Estimates, from a fitted model

# ML-estimated energy gap [eV]
Al0.12Ga0.38In0.5P0.96Sn0.04, 1.92
FeI3, 2.65
Ba2FeMo0.31W0.69O6, 1.23
EuFe2ClO4, 1.85
CdTe0.95Se0.05, 1.45
Cd3(SBr)2, 2.74
CoIn0.3Al1.7Te4, 1.17
Pb0.4Ge0.6Se, 0.81